Learned estimates of DFT results (not first-principles results).

With ML-r2SCAN+rVV10, we obtain for Sb and S on each other's sites in Nb1 S2 Sb1 [R3̄m, No. 166] (charge: 0) a ΔE for site exchange of a nearby atom pair of 2.4 eV.

Calculations on Co1 Ni4 O11 Sn1 Y2 [R3̄, No. 148] with ML-HSE06 yield a predicted Eg of 2.5 eV.

With ML-r2SCAN, we obtain for F5 Sb1 Sr1 [Pbcm, No. 57] (300 K) a κL (isotopically pure) of 1.2 W m⁻¹ K⁻¹.

Calculations on Ca2Ti5Nb5Zn2 [Pnma] with ML-r2SCAN yield a shear modulus μ of 32 GPa.

With ML-HSE06, we obtain for Ba on Th's site in Ba2ThTiO6 [P4/mmm] (remark: further charges may be stable) a (0/−) defect level above the top of the valence band of 0.5 eV.

Calculations on Ba1 La2 O6 Zr1 [R3, No. 146] with ML-r2SCAN yield an electron effective mass m* of 0.8 m_e.

With ML-r2SCAN+rVV10, we obtain for ZrB₁₂(110)/Cu(100), coincidence cell 4 (remark: this method failed a lab check) a work of separation (WoS) of 3.4 J m-2.

Calculations on the junction between ZnMgS (Zn fraction 0.0625) and GaAsSb (Sb fraction 0.8125) on a (110) GaAs substrate with ML-HSE06 + SOC (remark: this method failed a lab check) yield a valence band discontinuity ΔEv (positive if higher in the first layer) of -2.5 eV.

With ML-r2SCAN+rVV10 with HSE06 band edges, we obtain for a missing barium atom in Ba1 Ge1 Se4 Si1 [P2₁/m, No. 11] (defect formation energy minimized over growth conditions) (remark: further charges may be stable) a formation energy for EF in the middle of the band gap of 0.7 eV.

With ML-HSE06, we obtain for Sr2SiS4 [Pnma] an ε_inf of 3.9.

Calculations on RbNa2Li3Cu3(PO4)3 [P1] with ML-HSE06 yield a predicted Eg of 3.8 eV.

Calculations on La1 Na1 Te2 [P222₁, No. 17] with ML-r2SCAN+rVV10 yield an electron effective mass m* of 0.7 m_e.

Calculations on Ge(100) on top of GaGeTe(0001) with ML-r2SCAN+rVV10 with HSE06 band edges yield a valence band discontinuity ΔEv (positive if higher in the film) of 0.5 eV.

With ML-r2SCAN+rVV10, we obtain for two-layer Na₂WSe₄ (remark: this method failed a lab check) a reversible work of separation per unit interface area of 0.24 J m-2.

Calculations on ZnCu6Si2 [P4/mmm] with ML-r2SCAN yield an ωp of 6.9 eV.

With ML-r2SCAN+rVV10, we obtain for β-Pb₃V₂O₈(112) a surface formation energy of 0.5 J m-2.

Calculations on Zn₀.₇₁Sc₀.₂Si₀.₀₉O₁.₁₉ glass with ML-r2SCAN+rVV10 (remark: a learned potential made the glass) yield a mass density of 4.8 g cm⁻³.

Calculations on As1 O4 Sr1 Tl1 [P2₁2₁2₁, No. 19] with ML-r2SCAN yield an incompressibility of 54 GPa.

Calculations on Ca1 O9 Tl4 [P4/n, No. 85] with ML-r2SCAN+U yield an average linear thermal expansion coefficient at 300 K of 13 ×10⁻⁶ K⁻¹.

Calculations on Ir1 Os1 V1 Zn1 [F4̄3m, No. 216] with ML-r2SCAN yield a shear modulus μ of 129 GPa.

Calculations on amorphous Fe47Zr31Cr22 with ML-r2SCAN (remark: a learned potential made the glass; the modulus is about 15% above a fully relaxed glass's) yield an E-modulus of 95 GPa.

Calculations on PaN(110)/BaMoO₄(001) with ML-r2SCAN+rVV10 (remark: this method failed a lab check) yield a work of separation (WoS) of 1.8 J m-2.

With ML-r2SCAN, we obtain for Ca1 Ta1 Tl2 [R3̄m, No. 166] a room-temperature resistivity of 47 uOhm cm.

With an ML model of a dielectric-dependent hybrid + SOC, we obtain for the junction between β-Al₀.₇₅In₀.₂₅GaO₃ and β-(Al₀.₆₂₅Ga₀.₃₇₅)₂O₃ on a (010) β-Al₀.₇₅In₀.₅Ga₀.₇₅O₃ substrate (remark: this method failed a lab check) a valence band discontinuity ΔEv (positive if higher in the first layer) of 0.1 eV.

Calculations on Mo(110) on YOF(0001) (rhombohedral oxyfluoride structure) with ML-r2SCAN+rVV10 (remark: this method failed a lab check) yield an interfacial cleavage energy of 0.6 J m-2.

Calculations on monolayer MoSSe (Se side down) on Pb(100) with ML-r2SCAN+rVV10 with HSE06 band edges (remark: this method failed a lab check) yield an electron barrier height of 0.6 eV.

With ML-r2SCAN, we obtain for Au2 Ge1 Ir5 Nb2 [P4/mbm, No. 127] a shear modulus μ of 86 GPa.

Calculations on Ca1 Cl4 Gd2 Na1 O5 S2 Y3 [Cm, No. 8] with ML-HSE06 yield a predicted Eg of 4.2 eV.

With ML-r2SCAN+rVV10, we obtain for Ba4 Np1 S6 [R3̄c, No. 167] an electron effective mass m* of 9 m_e.

Calculations on B5 Si1 Zr3 [P6̄2m, No. 189] with ML-PBEsol yield a predicted Eg of 0.0 eV.

With an ML model of a dielectric-dependent hybrid + SOC, we obtain for the junction between KNbO₃ and Ba₀.₅Pb₀.₅Hf₀.₅Ti₀.₅O₃ on a (001) KTaO₃ substrate (remark: this method failed a lab check) a conduction band discontinuity ΔEc (positive if higher in the second layer) of 1.3 eV.

With ML-r2SCAN, we obtain for a neutral missing zirconium atom in B1 Mg1 N1 Zr1 [P3̄m1, No. 164] (Zr-rich) an E_form of 4.8 eV.